Surrogate-model predictions (not first-principles results).

crystal; theory; remark; electron barrier [eV]
Ag(110)/1L WSSe (Se side down) junction; ML-r2SCAN+rVV10 with HSE06 band edges; this method failed a lab check; 0.64